ScAlO₃ (space group Pnma, no. 62), zirconium dopant on a scandium site (ZrSc)
functional: ML-HSE06
remark: further charges may be stable
transition level above valence band (+1/0): 5.72 eV

Ca₆Y₂Al₄O₁₅ (space group P2/c, no. 13), (013) slab
functional: ML-r²SCAN
surface energy: 1.38 J/m2

ScNiTa₄Ru₄ (space group R3̄m, no. 166)
functional: ML-r²SCAN
predicted band gap: 0.00 eV

K42Ag10MnTe27 (space group C2), N on Te's site
functional: ML-r2SCAN+rVV10 with HSE06 band edges
remark: further charges may be stable
transition level above valence band (0/-1): 1.46 eV

non-crystalline Si₃₁.₁Y₅La₂.₃O₃₈.₂N₂₃.₄
functional: ML-r²SCAN
remark: a learned potential made the glass
predicted gap with tail states: 3.42 eV

amorphous Al67Na16Hf14Si3 oxide
functional: ML-r2SCAN+rVV10
remark: a learned potential made the glass
Young's modulus: 123 GPa

BaLaSc4Te4 (space group R-3m)
functional: ML-r2SCAN+rVV10
bulk modulus: 55 GPa

NbVCAs (space group P6₃mc, no. 186)
functional: ML-r²SCAN
plasma frequency: 4.17 eV

Ba3Sb2Pd2 (space group P3m1)
functional: ML-r²SCAN
plasma frequency: 1.62 eV

Y₂SiO₅ (space group C2/c, no. 15), nitrogen dopant on an oxygen site (NO)
functional: ML-r2SCAN with HSE06 band edges
remark: further charges may be stable
transition level above valence band (0/-1): 2.53 eV

PtZn gate on a-Al₂O₃, interfacial oxygen 7 nm⁻²
functional: ML-r²SCAN
remark: a learned potential made the glass; this method failed a lab check
effective work function: 5.63 eV

Sr₂CaH₆ (space group Cmce, no. 64), (100) slab
functional: ML-r2SCAN+rVV10
ionization energy: 5.35 eV

Sr9MgZn17Sn (space group C222)
functional: ML-r²SCAN
plasma frequency: 2.72 eV

Cl₆TeSF₂ (space group P1̄, no. 2)
functional: ML-r²SCAN
hole mass: 4.7 m_e

Li₄V₂O₇ (space group Cm, no. 8), (001) slab
functional: ML-r²SCAN
surface energy: 0.48 J/m2

Nb₃Rh₇ (space group Cmmm, no. 65), (010) slab
functional: ML-r2SCAN+rVV10
surface energy: 2.94 J/m2